formula; symmetry; method; interband imaginary permittivity ε″ at 2 eV
ScMn₃C; Pm-3m, #221; ML-DFT-r2SCAN; 15
Sc₄GaGeSb; Cmcm, #63; ML-DFT-r2SCAN; 16
BaPt₆Sb₂; P4/mmm, #123; ML-DFT-r2SCAN; 22
LaSiGa4; P6/mmm; ML-DFT-r2SCAN; 26
Ca₂Pt₄Si₃P; P-4m2, #115; ML-DFT-r2SCAN; 13
Cu₂IrSn₄; R-3m, #166; ML-DFT-r2SCAN; 22
Ba2Y6Rh; Fm-3m; ML-DFT-r2SCAN; 15
Be₄Co₃Ni₂Pt₆; P-42m, #111; ML-DFT-r2SCAN; 22